formula, functional, remark, Young's modulus of elasticity [GPa]
amorphous Ge54Ag4S22Te20, ML-r2SCAN+rVV10, a learned potential made the glass, 40
amorphous Si67Ge33 oxynitride with 65% N, ML-r2SCAN+rVV10, a learned potential made the glass, 163
glassy Al₅₁Ge₂₀Se₂₉ (at.%), ML-r2SCAN+rVV10, a learned potential made the glass, 71
"glassy Fe₅₁B₄₂N₇ (at.%, mass density 2.802 g cm⁻³)", ML-r2SCAN+rVV10, a learned potential made the glass, 358